Machine-learning estimates, not calculations

CuAu (101) on WO$_3$ ($\bar{1}$01) was studied in estimated r2SCAN+rVV10 (remark: this method failed a lab check: a work of adhesion's change between two substrates), where its interfacial cleavage energy equals 0.57 J/m². an I4/mcm Ta$_5$Si$_3$ (101)/P6$_3$/mmc AgCoO$_2$ (0001) stack was studied in estimated r2SCAN+rVV10 (remark: this method failed a lab check: work of separation), where its work of separation (WoS) equals 3.27 J/m². P63/mmc VP(10-10) on Pmmn RuB2(100) was studied in estimated r2SCAN+rVV10, where its work of separation (WoS) equals 2.73 J/m². Within estimated r2SCAN+rVV10, a P4/mbm V$_3$B$_2$ (201)/Cmcm YGe (111) stack is found to have a work of separation (WoS) of 3.11 J/m².